Y2TiO5 in #62, S_O defect / ML-DFT-HSE06 (remark: further charges may be stable) / E(+1/0) - E_VBM: 1.53 eV
ordered Al0.5Ga2.5Si0.5Ge0.5Te2 in #47, (101) surface / ML-r²SCAN+rVV10 / surface energy: 0.67 J/m²
ordered Na2.5Cs0.5CoHfV3O12 in #15 / ML-r²SCAN+U / K0: 67 GPa
stack with a mixed oxide of titanium (75%) and thorium (25%) between amorphous SiO2 and amorphous HfO2 / ML-DFT-r2SCAN (remark: a learned potential made the glass; this method failed a lab check; the HfO2 is largely crystalline) / threshold voltage shift: -0.137 V
ordered CuGaSe0.5S1.5 in #11 / ML-r²SCAN+rVV10 / modulus of elasticity in shear: 32.8 GPa
SrRuO3(O2) in P-1 / ML-r²SCAN+U, with HSE06's ε∞ / static dielectric constant κ: 11.3
Ba2Ni2Al in #25, (011) surface / ML-DFT (LDA) / surface energy: 0.58 J/m²
Rb17In2Si3As11 in Pnma, interstitial As / ML-r²SCAN+rVV10 with HSE06 band edges (remark: further charges may be stable) / acceptor ionization energy (0/−1): 0.83 eV
Ca3Y4Ta2Ge2N12 in #15 / ML-DFT-r2SCAN / modulus of elasticity in shear: 90 GPa
MnSi4S8 in R-3m / ML-DFT-HSE06 / estimated electronic band gap: 1.09 eV
LiAlSb4O8 in P-4b2 / ML-DFT-r2SCAN / heat of formation: -1.83 eV atom⁻¹
MgTi(BO3)2 in #148, As_O defect / ML-DFT-HSE06 (remark: further charges may be stable) / acceptor ionization energy (0/−1): 3.51 eV